Read every value below as a machine-learned estimate of what the stated method would give, not as a calculation or measurement. Some random noise has been added.

The surrogate r2SCAN functional places the relaxed separation work for Sn(100) on LiF(001) (rock salt structure) with 0.62 ML of Cl trapped beneath the film (remark: not checked against measurements) at 0.1 J/m2.
In surrogate r2SCAN+rVV10, the work of separation (relaxed, with the impurity staying on whichever surface gives the lower energy) associated with an overlayer of Pt(001) on lithium niobate-type LiTaO3(10-10) with a sheet density of 9.2e14 Cl atoms per cm² at the buried interface (remark: this method failed a lab check: a work of adhesion's change between two substrates) is 0.3 J/m².
We consider baddeleyite-type HfO2(-111) covered first with C at 1/2 monolayer coverage and then with In(101) (remark: this method failed a lab check: a work of adhesion's change between two substrates), for which the surrogate r2SCAN+rVV10 interfacial work of separation is 0.5 J/m².
The surrogate r2SCAN+rVV10 prediction for the film-substrate work of separation (including relaxation, with the impurity remaining on the surface where it is more stable) of Ru(0001) on TiSi2(010) (C54 structure) with C at a coverage of 0.85 ML between them (remark: this method has passed no lab check, and failed one on pairs that react) is 3.5 J/m2.
Result for the Pt(111)/RuO2(110) (rutile structure) junction incorporating 1.4e15 C atoms per square centimetre (remark: this method has passed no lab check, and failed one on pairs that react), surrogate r2SCAN+rVV10 level, interfacial work of separation: 2.4 J/m².
